crystal & symmetry & case & theory & remark & result \\
\hline
rhombohedral BaZnO2 & R-3m & Zn_Ba defect & ML-DD-RSH-CAM & further charges may be stable & ε(0/1-) − E_v 4.8 eV \\
tetragonal Mg2Co2S3 & I4/mmm & (100) slab & ML-r²SCAN & - & E_vac − E_F 4.2 eV \\
V4(As4O13)(AsO4)(As2O7) & P-1 & - & ML-r2SCAN+U & - & hole effective mass 16 m₀ \\
rhombohedral Ca2Ir3Al & R-3m & - & ML-r²SCAN & - & B_0 145 GPa \\
monolayer MoSSe (Se side down) on Ti(10-10) & - & - & ML-r2SCAN+rVV10 with HSE06 band edges & this method failed a lab check & electron barrier height 1.0 eV \\
rhombohedral SrMnP2 & R-3m & - & ML-r²SCAN & - & ħω_p 2.6 eV \\
amorphous Si97Ni3 oxynitride with 66% N & - & - & ML-r²SCAN & a learned potential made the glass & ε(0) 7.2 \\
orthorhombic NiIr2Pt & Cmmm & neutral v_Ni defect, under nickel-rich conditions & ML-r²SCAN & - & E_f 1.4 eV \\